Estimates, from a fitted model

# ML-estimated band-gap energy [eV]; ML-estimated Debye temperature [K]; ML-estimated shear modulus [gigapascals]; ML-estimated heat of formation [eV per atom]
Al0.9In0.1N (P63mc) = 4.95, 819, 115, -1.47
Ba2MgSO6 = 5.71, 439, 57, -2.76
Co2.38Al0.62O4 = 1.99, 578, 83, -1.78
TlCd3As2F3 = 1.37, 197, 20.4, -1.23
layered lithium trititanate = 3.63, 616, 61, -3.10
Y0.392Lu0.588Bi0.02V0.75Ta0.25O4 = 3.52, 405, 56, -3.21
Cd0.85Zn0.15SiAs2 = 1.59, 285, 34.2, -0.20
MgSc2C2 (#164) = 1.23, 612, 75, -0.60
K3Ga3Si7Te20 = 1.35, 160, 10.6, -0.44
Cu2Se3O8 (#15) = 2.93, 275, 19.8, -0.90
Ba0.15Sr1.85MgMoO6 = 2.67, 485, 77, -2.89
CrPtO4 (P21/c) = 0.69, 502, 101, -1.33
Dy3GaFeS1.75Se5.25 (P63) = 1.18, 238, 28.5, -1.56
Li2O14Rb3ScSi5 = 6.72, 478, 37.6, -3.02
Cs4V2S6.65O0.35 = 1.61, 153, 7.9, -1.33
EuSi4As2Ir4 = 0.64, 287, 75, -0.74
LiPbN9O15 = 3.22, 235, 9.4, -0.41
CoH4I2O8 = 3.19, 281, 17.7, -0.76
KBeSb = 1.39, 281, 22.7, -0.32
Cu0.01Ag0.99SbP2Se6 = 1.65, 170, 12.7, -0.19
BeSnSb2 (I-42d) = 0.51, 274, 30.4, -0.01
NdSCl = 2.90, 282, 32.4, -2.54
K3Nb2Se11 = 1.58, 164, 9.3, -0.84
NaGa0.49In0.51Te2 = 1.39, 159, 10.9, -0.70
BeSnP2 = 1.63, 441, 52, -0.28
Ca2HoSbO6 = 4.14, 507, 80, -3.05
BiI0.29Br0.71 = 0.18, 108, 7.5, -0.44
Ho2.91Lu0.09ScO6 = 5.61, 430, 73, -3.94
FeZnRu3O8 = 0.61, 453, 62, -1.33
Sc3CoP3S13 = 1.92, 281, 17.6, -1.04
Tl2BiTa2S7 = 1.02, 188, 20.1, -0.77
In6SnTe10 = 0.95, 156, 12.6, -0.39